Approximate values: calculated results with some random noise added.

If approximate hybrid DFT (HSE06) is used for B substituting for Mg neighboring F substituting for O in rocksalt MgO (remark: B_Mg–F_O can rearrange into a lower defect), the resulting transition level ε(0/1-) measured from the VBM is about 5.69 eV.
For Te vacancy in ZnTe (F-43m) (remark: v_Te can rearrange into a lower defect), the approximate hybrid DFT (HSE06) transition level ε(2+/0) measured from the VBM is 0.30 eV.
What does approximate DFT (r2SCAN) give for the transition level ε(0/2-) measured from the VBM of Cl on O's site next to Mg on Al's site in α-Al2O3 (R-3c) (remark: Cl_O–Mg_Al(-2) has rearranged away from the named sites; the host may rearrange around Cl_O–Mg_Al(-2); at or just beyond a band edge in HSE06)? about 7.7 eV.
For B substituting for Si neighboring an O vacancy in hafnon (HfSiO4) (remark: B_Si–v_O(-4) has rearranged away from the named sites; some electrons of B_Si–v_O(-4) may be the host's own; B_Si–v_O(-4) may not be converged), the transition level ε(1-/4-) measured from the VBM expected from approximate DFT (r2SCAN) is 5.9 eV.
The approximate PBE0 data give the transition level ε(2+/1+) measured from the VBM for an oxygen divacancy in rutile GeO2 (P4_2/mnm) as about 3.96 eV.
We consider Li substituting for Mg neighboring Li substituting for Mg in rocksalt MgO, for which the approximate PBE0 transition level ε(1-/2-) measured from the VBM is 1.8 eV.
[approximate DFT (r2SCAN)] The transition level ε(0/1-) measured from the VBM for P on S's site next to P on S's site in 2H-MoS2 (P63/mmc) (remark: P_S–P_S(0) has its parts in two layers; P_S–P_S(-1) has its parts in two layers) is about 0.2 eV.
In the approximate hybrid DFT (HSE06) description of S substituting for O in beta-Ga2O3 (remark: S_O(+4) may not be converged; the host may rearrange around S_O(+4)), the transition level ε(4+/2+) measured from the VBM is about 0.5 eV.
In the case of Ga on As's site next to In on Ga's site in zinc-blende GaAs (F-43m), the transition level ε(1+/0) measured from the VBM from approximate hybrid DFT (HSE06) is about 0.12 eV.
